Estimated by a model fitted to DFT

Q: What does estimated HSE give for a Sc–Fe defect pair ($\mathrm{Sc_{Hf}}$–$\mathrm{Fe_{Zr}}$) in HfZrO$_{4}$ (hafnium zirconate) [Pc, No. 7] (an ordered alloy)?
A: The pair binding energy for $\mathrm{Fe_{Zr}}^{•}$ + $\mathrm{Sc_{Hf}}^{•}$ ⇌ ($\mathrm{Fe_{Zr}}$-$\mathrm{Sc_{Hf}}$)$^{••}$ (energy released on pairing) is 0.23 eV.

Task: estimate the ML-estimated HSE result for a Be–Be defect pair ($\mathrm{Be_{Sc}}$–$\mathrm{Be_{Sc}}$) in cubic scandium sesquioxide.
Answer: pair binding energy for $\mathrm{Be_{Sc}}^{×}$ + $\mathrm{Be_{Sc}}^{•}$ ⇌ ($\mathrm{Be_{Sc}}$-$\mathrm{Be_{Sc}}$)$^{•}$ (energy released on pairing) 1.66 eV

Q: What does ML-estimated HSE give for a Mn–Hf defect pair ($\mathrm{Mn_{i}}$–$\mathrm{Hf_{Si}}$) in β-trisilicon tetranitride (remark: shallow levels aren't counted)?
A: The (-1/-2) level's depth below the conduction band minimum is 0.67 eV.

Q: What does ML-predicted HSE give for a Cl–B defect pair ($\mathrm{Cl_{Si}}$–$\mathrm{B_{Si}}$) in c-elemental silicon (remark: shallow levels aren't counted)?
A: The donor ionization energy (+1/0) is 0.24 eV.

Task: estimate the ML-estimated HSE result for Ga on O's site next to K on Mg's site in MgO [Fm-3m].
Answer: pair binding energy for $\mathrm{Ga_{O}}^{×}$ + $\mathrm{K_{Mg}}$′ ⇌ ($\mathrm{Ga_{O}}$-$\mathrm{K_{Mg}}$)′ (energy released on pairing) 0.58 eV

Task: estimate the ML-HSE result for a vacancy–Si defect pair ($\mathrm{V_{O}}$–$\mathrm{Si_{Be}}$) in bromellite (beryllium monoxide).
Answer: pair binding energy for $\mathrm{Si_{Be}}^{••}$ + $\mathrm{V_{O}}^{••}$ ⇌ ($\mathrm{Si_{Be}}$-$\mathrm{V_{O}}$)$^{••••}$ (energy released on pairing) -2.78 eV

Task: estimate the ML-HSE result for Sc on Al's site next to Se on O's site in alpha-Al2O3 [R-3c] (remark: shallow levels aren't counted).
Answer: (+4/+3) level relative to the valence band maximum 0.31 eV

Task: estimate the estimated HSE result for Ba on Ga's site next to interstitial Cr in InGaZnO4 [P2/m] (an ordered alloy).
Answer: pair binding energy for Fermi energy at the valence band edge (energy released on pairing) 0.05 eV